Machine-learning estimates, not calculations

Q: What does ML-predicted HSE06 give for Pt_Si-Fe_i in diamond cubic silicon?
A: The complex binding energy for Pt_Si⁰ + Fe_i⁺ -> (Pt_Si–Fe_i)⁺ (energy cost of separating the pair) is 0.71 eV.

Q: What does ML-predicted HSE06 give for Li on Al's site next to W on Al's site in wurtzite AlN (space group P63mc)?
A: The complex binding energy for neutral pair from neutral constituents (energy cost of separating the pair) is 5.78 eV.

Q: What does ML-HSE06 give for N_As-V_B in cubic boron arsenide (space group F-43m, no. 216)?
A: The complex binding energy for N_As⁰ + V_B⁰ -> (N_As–V_B)⁰ (energy cost of separating the pair) is 0.79 eV.

Q: What does ML-estimated HSE06 give for In_Al-Si_Al in theta-aluminum oxide?
A: The complex binding energy for In_Al⁰ + Si_Al⁺ -> (In_Al–Si_Al)⁺ (energy cost of separating the pair) is 0.08 eV.

Task: estimate the estimated HSE06 result for K_Si-Sn_Si in disilicon dinitride oxide (space group Cmc21, no. 36).
Answer: complex binding energy for K_Si⁻ + Sn_Si⁰ -> (K_Si–Sn_Si)⁻ (energy cost of separating the pair) 0.71 eV

Task: estimate the ML-predicted HSE06 result for Mo on Si's site next to Ti on Hf's site in HfSiO4 (space group I41/amd).
Answer: complex binding energy for Fermi energy at mid-gap (energy cost of separating the pair) 0.59 eV

Task: estimate the ML-predicted HSE06 result for Mg_Zr-Ti_Hf in HZO (space group Pc, no. 7) (long-range-ordered alloy).
Answer: complex binding energy for neutral pair from neutral constituents (energy cost of separating the pair) 0.4 eV

Q: What does estimated HSE06 give for As on C's site next to Se on C's site in 3C-SiC (space group F-43m)?
A: The complex binding energy for Fermi energy at mid-gap (energy cost of separating the pair) is -0.95 eV.